Surrogate-model predictions

A single Fe atom replacing Al paired with the Al vacancy at nearest-neighbour distance in wurtzite AlN (space group P63mc) was studied in surrogate HSE06, where its energy gain upon Fe_Al(0) + v_Al(-1) → Fe_Al–v_Al(-1) equals 0.38 eV.

Interstitial Na in the first coordination shell of a single La atom replacing Hf in polar orthorhombic HfO2 (space group Pca21) was studied in surrogate HSE06, where its binding energy for La_Hf(-1) + Na_i(+1) → La_Hf–Na_i(0) equals 0.3 eV.

Within surrogate HSE06, substitutional S on the C site in the first coordination shell of an extra Cu atom between lattice sites in 4H-SiC is found to have a binding energy of the pair in charge state +3 of -0.88 eV.

Within ML-estimated r2SCAN, the 0 state of interstitial Co in Al2O3 (space group R-3c) (corundum) is found to have a rate-limiting migration barrier of 1.75 eV.